Predictions of a model fitted to DFT (not calculations)

## Ti(0001) on Al-ended Ti3AlC2(0001) (312 MAX structure)
ML-r2SCAN+rVV10 results
remark: this method failed a lab check
Young's contact angle: 55 °

## interface between Os(0001) and CaF<sub>2</sub>(111) (fluorite type)
ML-r2SCAN+rVV10 results
remark: this method failed a lab check
Young's contact angle: 149 °